Neural-network predictions for materials that may not exist (not calculations):

ML-r2SCAN predicts that IrW on a ZrO2 substrate (remark: a learned potential made the glass; this method failed a lab check) has a WF_eff of 4.3 eV.
ML-r2SCAN gives crystalline TiVC2 on an Al2O3 substrate, with 7 interfacial O atoms per nm² (remark: a learned potential made the glass; this method failed a lab check) a WF_eff of 4.4 eV.
ML-r2SCAN gives LuTl on a SiO2 substrate (remark: a learned potential made the glass; this method failed a lab check) a WF_eff of 3.6 eV.
ML-r2SCAN gives AuPd on amorphous Al2O3 with 4.5 O/nm² between them (remark: a learned potential made the glass; this method failed a lab check) a WF_eff of 6.4 eV.
ML-r2SCAN gives Co3Ni on a HfO2 substrate, with 4.5 interfacial O atoms per nm² (remark: a learned potential made the glass; this method failed a lab check) a WF_eff of 5.0 eV.
ML-r2SCAN predicts that Fe3Si on an Al2O3 substrate (remark: a learned potential made the glass; this method failed a lab check) has a WF_eff of 4.3 eV.
ML-r2SCAN predicts that CrFe on amorphous HfO2 (remark: a learned potential made the glass; this method failed a lab check) has a WF_eff of 4.0 eV.
ML-r2SCAN predicts that crystalline Nb3HfC4 on a ZrO2 substrate (remark: a learned potential made the glass; this method failed a lab check) has a WF_eff of 4.0 eV.
ML-r2SCAN gives Pt3Os on a ZrO2 substrate, with 7 interfacial O atoms per nm² (remark: a learned potential made the glass; this method failed a lab check) a WF_eff of 5.9 eV.
ML-r2SCAN gives RhTi on amorphous HfO2 (remark: a learned potential made the glass; this method failed a lab check) a WF_eff of 3.8 eV.
ML-r2SCAN predicts that crystalline TcW on a HfO2 substrate, with 7 interfacial O atoms per nm² (remark: a learned potential made the glass; this method failed a lab check) has a WF_eff of 4.8 eV.
ML-r2SCAN gives largely disordered MgNi on a HfSiO4 substrate, with 4.5 interfacial O atoms per nm² (remark: a learned potential made the glass; this method failed a lab check) a WF_eff of 4.0 eV.